Within ML-GW (G0W0@r2SCAN), TiTa2O6 (P42/mnm) is found to have an estimated bandgap energy of 0.5 eV.

Within ML-HSE06, SbAlTe$_{3}$ (Cm) is found to have an estimated bandgap energy of 1.0 eV.